Calculated results with some random noise added

zircon-type HfSiO4, vacancy on the O sublattice directly beside the O vacancy by approximate HSE06 → transition level above valence band (0/-2) 6.62 eV
monoclinic HfO2, nearest-neighbor pair of Y on the Hf site and a La atom occupying a Hf site by approximate HSE06 (remark: the host may rearrange around La_Hf–Y_Hf(0)) → ε(0/-2) referenced to the valence band edge 1.16 eV
c-In2O3, single N atom replacing O as a nearest neighbour of an extra F atom between lattice sites by approximate HSE06 (remark: N_O–F_i can rearrange into a lower defect) → position of the -1/-2 level above the VBM 2.59 eV
4H-SiC, Be on Si's site next to interstitial O by approximate HSE06 (remark: Be_Si–O_i can rearrange into a lower defect; at or just beyond a band edge in HSE06) → transition level above valence band (+1/0) -0.35 eV
α-Al2O3, complex of a C_Al substitution and a F atom occupying an O site by approximate HSE06 (remark: C_Al–F_O can rearrange into a lower defect) → ε(+1/0) above the valence band maximum 4.66 eV
wurtzite AlN, V_Al defect and one Mg atom in place of a host Al atom side by side by approximate HSE06 (remark: Mg_Al–v_Al(-4) may not be converged; Mg_Al–v_Al can rearrange into a lower defect) → -3/-4 level relative to the VBM 3.63 eV
Hf0.5Zr0.5O2 in hafnia's polar orthorhombic form, with Hf and Zr in alternate (001) planes, H_i defect immediately neighbouring a single C atom replacing O by approximate HSE06 → transition level above valence band (+3/+1) 2.11 eV
ZrSiO4 [I41/amd], complex of an aluminum atom occupying a silicon site and a hydrogen interstitial by approximate HSE06 → ε(+1/0) above the valence band maximum 0.2 eV